Compound	Space group	Theory	Spectral reflectance R(λ) at 550 nm [%]
Rh6Au8Ge	R-3	ML-r2SCAN	61.2
Ir6CoTa	P4/mmm	ML-r2SCAN	62.7
La3PtFePdSn3	R3m	ML-r2SCAN	48.6
NbTi2AsC	P4/mmm	ML-r2SCAN	50.9
Y2SiSn3	Cmmm	ML-r2SCAN	58.1
Pt2Zr3N6	Imm2	ML-r2SCAN	32.2
Ba5Cu6Ge	Immm	ML-r2SCAN	44.4
BaRu2Sc6	Immm	ML-r2SCAN	50.7
BaSr3Cr2	Cmcm	ML-r2SCAN	50.7
Sn2MgY3	P4_2/mmc	ML-r2SCAN	46.7
Ni6Ti2C3F4	R3	ML-r2SCAN	41.0
AlGa3Ag4Sr2	I4mm	ML-r2SCAN	72.2